formula & symmetry & system & theory & remark & acceptor level (0/−) above Ev [eV] \\
\hline
CaSc2S4 & #62 & vanadium substituting for Sc & ML-HSE06 & further charges may be stable & 1.41 \\
Ba3Sn2 & #96 & Ga substituting for Sn & ML-HSE06 & further charges may be stable & 0.39 \\
TiS3 & P21/m & F on S's site & ML-r2SCAN+rVV10 with HSE06 band edges & further charges may be stable & 0.98 \\
Mg2TeO4 & #36 & interstitial O & ML-HSE06 & further charges may be stable & 2.05 \\
CaSiP3 & #14 & C substituting for P & ML-HSE06 & further charges may be stable & 0.32 \\
Rb4GeO4 & #63 & N substituting for Ge & ML-HSE06 & further charges may be stable & 3.44 \\
Ag2HfTe2Se & C2/m & Ag vacancy & ML-HSE06 & further charges may be stable & 0.01 \\
Ba2Ti4O9F2 & #12 & Fe substituting for Ti & ML-r2SCAN with HSE06 band edges & further charges may be stable & 1.80 \\
hexagonal tungsten bronze-type AlF3 & - & Ti substituting for Al & ML-r2SCAN with HSE06 band edges & further charges may be stable & 8.48 \\
LiB13C2 & #74 & B monovacancy & ML-HSE06 & further charges may be stable & 0.93 \\
Sr6ScAl(BO3)6 & #148 & Li substituting for Sr & ML-DD-RSH-CAM & further charges may be stable & 2.50 \\
ZnCdSi2N4 & I-4 & Si vacancy & ML-r2SCAN with HSE06 band edges & further charges may be stable & 2.42 \\
La2O2Se & P-3m1 & N on O's site & ML-r2SCAN with HSE06 band edges & further charges may be stable & 0.73 \\
PdGeF6 & R-3 & S on F's site & ML-r2SCAN+rVV10 with HSE06 band edges & further charges may be stable & 3.54 \\
Pb2NbO2(SeO3)2Cl & #4 & C substituting for O & ML-r2SCAN with HSE06 band edges & further charges may be stable & 2.35 \\
K2CeUO6 & #225 & Y substituting for Ce & ML-HSE06 & further charges may be stable & 0.75 \\